Estimated by a model fitted to DFT

| Formula | Space group | System | Functional | Remark | Result |
|---|---|---|---|---|---|
| bixbyite Y2O3 | - | O-vacancy-assisted migration of O-site Si, 2- charge state | surrogate r2SCAN | - | migration barrier 3.06 eV |
| HfZrO4 | Pc, monoclinic | nearest-neighbor P_O–Sr_Hf pair, modeled as an ordered alloy | estimated HSE06 | shallow levels aren't counted | transition level above valence band (+5/+3) 1.68 eV |
| wurtzite AlN | P63mc, hexagonal | nearest-neighbor Mn_Al–H_i pair | ML-predicted HSE06 | shallow levels aren't counted | transition level above valence band (+1/0) 1.53 eV |
| monoclinic ZrO2 | P21/c | Al on Zr's site next to interstitial C | surrogate HSE06 | - | binding energy (positive if they attract) (Fermi level at mid-gap) 2.42 eV |
| diamond cubic Si | - | nearest-neighbor Fe_i–Si_i pair | surrogate HSE06 | shallow levels aren't counted | transition level above valence band (0/-1) 1.1 eV |
| h-BN | P63/mmc, hexagonal | nearest-neighbor F_i–Li_i pair | ML-predicted HSE06 | - | binding energy (positive if they attract) (Fermi level at the valence band's top) -0.63 eV |
| 3C-SiC | - | interstitial Hf diffusion, neutral charge state | estimated r2SCAN | - | migration barrier 1.77 eV |
| hexagonal La2O3 | P-3m1 | C on O's site next to Cu on La's site | ML-estimated HSE06 | shallow levels aren't counted | transition level above valence band (+6/+4) 0.81 eV |
| rhombohedral perovskite LaAlO3 | - | nearest-neighbor Cd_La–Hf_La pair | ML-predicted HSE06 | - | binding energy (positive if they attract) (Fermi level at the conduction band's bottom) 0.16 eV |
| zinc-blende CdTe | - | Te-vacancy-assisted migration of Te-site O, 2+ charge state | surrogate HSE06 | - | migration barrier 1.4 eV |
| orthorhombic Si2N2O | - | interstitial Cd diffusion, 2+ charge state | estimated HSE06 | - | migration barrier 0.78 eV |
| cubic In2O3 | - | nearest-neighbor Ge_In–Fe_i pair | ML-estimated HSE06 | - | binding energy (positive if they attract) (between neutral defects) 0.21 eV |
| WS2 | P63/mmc | P migration by the interstitial mechanism, bulk 2H, charge +1 | ML-estimated r2SCAN | - | migration barrier 1.17 eV |
| quartz (SiO2) | P3221, trigonal | nearest-neighbor F_i–Na_i pair | surrogate HSE06 | - | binding energy (positive if they attract) (Fermi level at mid-gap) 1.41 eV |
| HfO2 | Pca21 | vacancy of Hf next to interstitial Co | ML-HSE06 | - | binding energy (positive if they attract) (v_Hf(-4) + Co_i(+2) → v_Hf–Co_i(-2)) 3.66 eV |
| zinc-blende GaAs | F-43m | N on As's site next to interstitial K | estimated HSE06 | - | binding energy (positive if they attract) (between neutral defects) -0.03 eV |